Machine-learning estimates, not calculations

{"formula": "TaSe3(10-1) [P21/m] covered by Bi(01-12) [R-3m]", "xc": "ML-r²SCAN+rVV10", "work of separation [J/m²]": 0.27}
{"formula": "Pm-3m NbO(100) on P42/mnm CrO2(100)", "xc": "ML-r²SCAN+rVV10", "work of separation [J/m²]": 3.54}
{"formula": "Ra(110) [Im-3m] covered by Pd2Si(10-10) [P-62m]", "xc": "ML-r²SCAN+rVV10", "work of separation [J/m²]": 2.01}
{"formula": "RuAs2(010) [Pnnm] covered by AlN(11-20) [P63mc]", "xc": "ML-r²SCAN+rVV10", "work of separation [J/m²]": 1.57}
{"formula": "P4/mbm V3B2(201) on Pm-3m YB6(110)", "xc": "ML-r²SCAN+rVV10", "work of separation [J/m²]": 4}
{"formula": "Mo2B(001) [I4/mcm] covered by NbAu2(10-10) [P6/mmm]", "xc": "ML-r²SCAN+rVV10", "work of separation [J/m²]": 5.17}
{"formula": "R-3c Fe2O3(01-12) on Pnma Ca2SiO4(010)", "xc": "ML-r²SCAN+rVV10", "work of separation [J/m²]": 1.46}
{"formula": "NbGe2(0001) [P6222] covered by Pt2B(10-10) [P63/mmc]", "xc": "ML-r²SCAN+rVV10", "work of separation [J/m²]": 3.07}
{"formula": "CoAl(110) [Pm-3m] covered by LaSn3(110) [Pm-3m]", "xc": "ML-r²SCAN+rVV10", "work of separation [J/m²]": 2.31}
{"formula": "LaPd3(100) [Pm-3m] covered by Co2B(110) [I4/mcm]", "xc": "ML-r²SCAN+rVV10", "work of separation [J/m²]": 3.52}
{"formula": "Pnnm CrB4(100) on I4/mcm BaTe2(101)", "xc": "ML-r²SCAN+rVV10", "remark": "this method failed a lab check: work of separation", "work of separation [J/m²]": 2.33}
{"formula": "TaAs(001) [I41md] covered by ScAl3(100) [Pm-3m]", "xc": "ML-r²SCAN+rVV10", "work of separation [J/m²]": 3.75}